Learned estimates of DFT results for materials that may not exist.

La7Mo12O48Pr in Cm, monoclinic by ML-DFT (r2SCAN) (remark: 4f moments left out) => lead of parallel spins over the best other order -1 meV per magnetic atom
BrCoI in I212121, orthorhombic by ML-r2SCAN+rVV10 => lead of parallel spins over the best other order -30 meV per magnetic atom
B2MnPd5U2 in P4/mbm, tetragonal by ML-DFT (r2SCAN) => lead of parallel spins over the best other order -22 meV per magnetic atom
AsDy6Fe2O16Zr in R-3, rhombohedral by ML-DFT (r2SCAN) (remark: 4f moments left out) => lead of parallel spins over the best other order -17 meV per magnetic atom
Ir3La2Ru in Amm2, orthorhombic by ML-r2SCAN+rVV10 => lead of parallel spins over the best other order -1 meV per magnetic atom
BaPb3Co5Mn3F24 in P1 by ML-hybrid DFT (HSE06) => lead of parallel spins over the best other order -21 meV per magnetic atom
CaGaO4V in Cmcm, orthorhombic by ML-hybrid DFT (HSE06) => lead of parallel spins over the best other order -15 meV per magnetic atom
B7FeGa24P32 in P-1, triclinic by ML-DFT (r2SCAN) => lead of parallel spins over the best other order -7 meV per magnetic atom
Mn2RhTi3 in P-3m1, trigonal by ML-DFT (r2SCAN) => lead of parallel spins over the best other order 10 meV per magnetic atom
Ba2Ge2NiO7 in C2/c, monoclinic by ML-r2SCAN+U => lead of parallel spins over the best other order -1 meV per magnetic atom
AgCuGa2 in P4/mmm, tetragonal by ML-DFT (r2SCAN) => lead of parallel spins over the best other order 1 meV per magnetic atom
Cd3Ni2Si in Fd-3m, cubic by ML-DFT (r2SCAN) => lead of parallel spins over the best other order 3 meV per magnetic atom